Neural-network predictions for possibly hypothetical materials:

When Pm-3m NbIr3(100) on Fm-3m Co2MnSn(110) is calculated with ML-r²SCAN+rVV10 (remark: this method failed a lab check), the separation work is 5.01 J m-2.

We ran ML-r²SCAN+rVV10 on cubic ZrO$_2$(110)/orthorhombic InPO$_4$(010) (remark: this method failed a lab check) and found that its separation work is 1.01 J m-2.

When cubic CaTe(100)/cubic Si(110) is calculated with ML-r²SCAN+rVV10 (remark: this method failed a lab check), the separation work is 0.68 J m-2.

We ran ML-r²SCAN+rVV10 on Cmcm HfSi2(001) on P212121 Ag2GeO3(001) (remark: this method failed a lab check) and found that its separation work is 2.67 J m-2.

When orthorhombic YCuS$_2$(100)/rhombohedral AlF$_3$(01$\bar{1}$2) is calculated with ML-r²SCAN+rVV10 (remark: this method failed a lab check), the separation work is 0.81 J m-2.

When rhombohedral CuRhO$_2$(10$\bar{1}$4)/rhombohedral B$_6$P(01$\bar{1}$2) is calculated with ML-r²SCAN+rVV10 (remark: this method failed a lab check), the separation work is 3.52 J m-2.

When orthorhombic Zn$_2$SnO$_4$(101) [spinel (111)]/hexagonal WS$_2$(0001) is calculated with ML-r²SCAN+rVV10 (remark: this method failed a lab check), the separation work is 0.59 J m-2.

When tetragonal MgF$_2$(110)/trigonal NiTe$_2$(0001) is calculated with ML-r²SCAN+rVV10 (remark: this method failed a lab check), the separation work is 0.29 J m-2.

When cubic KCl(110)/cubic Li$_2$S(110), fit 4 is calculated with ML-r²SCAN+rVV10 (remark: this method failed a lab check), the separation work is 0.45 J m-2.

We ran ML-r²SCAN+rVV10 on orthorhombic P(010)/tetragonal TaMoN(001) (remark: this method failed a lab check) and found that its separation work is 1.06 J m-2.

We ran ML-r²SCAN+rVV10 on cubic LiBr(110)/orthorhombic CsS(101), fit 2 (remark: this method failed a lab check) and found that its separation work is 0.31 J m-2.

We ran ML-r²SCAN+rVV10 on TiSi$_2$(010) (Fddd)/rock-salt NdN(100) (remark: this method failed a lab check) and found that its separation work is 1.75 J m-2.

When cubic CoCr$_2$O$_4$(100)/orthorhombic Ca$_3$GeO(001) is calculated with ML-r²SCAN+rVV10 (remark: this method failed a lab check), the separation work is 2.34 J m-2.

We ran ML-r²SCAN+rVV10 on monoclinic Ta$_2$O$_5$(111)/orthorhombic OsAs$_2$(010) (remark: this method failed a lab check) and found that its separation work is 0.65 J m-2.

When Fm-3m Ag(110) on P2/c ScTaO4(010) is calculated with ML-r²SCAN+rVV10 (remark: this method failed a lab check), the separation work is 0.73 J m-2.

We ran ML-r²SCAN+rVV10 on hexagonal Ru(0001)/trigonal BaMg$_2$Bi$_2$(10$\bar{1}$1) (remark: this method failed a lab check) and found that its separation work is 1.82 J m-2.

When P-6m2 GaSe(0001) on R-3m B13C2(0001), fit 2 is calculated with ML-r²SCAN+rVV10 (remark: this method failed a lab check), the separation work is 0.50 J m-2.

When orthorhombic Bi$_2$TeO$_6$(010)/hexagonal WSe$_2$(0001), fit 2 is calculated with ML-r²SCAN+rVV10 (remark: this method failed a lab check), the separation work is 0.35 J m-2.

We ran ML-r²SCAN+rVV10 on tetragonal Pt$_3$Ge(101)/tetragonal Ag$_2$BaGeS$_4$(100) (remark: this method failed a lab check) and found that its separation work is 1.26 J m-2.

When cubic FeCo(110)/trigonal HfS$_2$(0001) is calculated with ML-r²SCAN+rVV10 (remark: this method failed a lab check), the separation work is 1.21 J m-2.

We ran ML-r²SCAN+rVV10 on orthorhombic K$_2$PtS$_2$(001)/tetragonal AgInSe$_2$(110) (remark: this method failed a lab check) and found that its separation work is 0.36 J m-2.

We ran ML-r²SCAN+rVV10 on monoclinic MoO$_2$(10$\bar{1}$)/hexagonal Ba$_4$Ta$_2$O$_9$(10$\bar{1}$0) (remark: this method failed a lab check) and found that its separation work is 0.70 J m-2.

We ran ML-r²SCAN+rVV10 on P63/mmc WS2(0001) on P-3m1 ZrSe2(0001) (remark: this method failed a lab check) and found that its separation work is 0.28 J m-2.

We ran ML-r²SCAN+rVV10 on orthorhombic Al$_4$CO$_4$(010)/cubic GaSb(100) (remark: this method failed a lab check) and found that its separation work is 0.83 J m-2.

When M'-GdTaO$_4$(001)/rhombohedral NaYS$_2$(0001) is calculated with ML-r²SCAN+rVV10 (remark: this method failed a lab check), the separation work is 0.38 J m-2.

When C2/m NbSb2(20-1) on Im-3m W(110) is calculated with ML-r²SCAN+rVV10 (remark: this method failed a lab check), the separation work is 3.01 J m-2.

We ran ML-r²SCAN+rVV10 on F-43m HoAuSn(100) on Pm-3m K3OI(100) (remark: this method failed a lab check) and found that its separation work is 1.39 J m-2.

We ran ML-r²SCAN+rVV10 on monoclinic NbTe$_2$(20$\bar{1}$)/orthorhombic MgB$_4$(100) (remark: this method failed a lab check) and found that its separation work is 0.61 J m-2.

We ran ML-r²SCAN+rVV10 on TiSi2-type RuAl$_2$(111)/cubic PbSe(111) (remark: this method failed a lab check) and found that its separation work is 1.27 J m-2.

When cubic YbHg(110)/rhombohedral AlF$_3$(10$\bar{1}$4) is calculated with ML-r²SCAN+rVV10 (remark: this method failed a lab check), the separation work is 1.20 J m-2.

We ran ML-r²SCAN+rVV10 on Pm-3m MgPd(110) on P4/nmm PbClF(001) (remark: this method failed a lab check) and found that its separation work is 0.55 J m-2.

We ran ML-r²SCAN+rVV10 on a film of Rb₂PtCl₆(111) on TiS₂(0001) (remark: this method failed a lab check) and found that its separation work is 0.23 J m-2.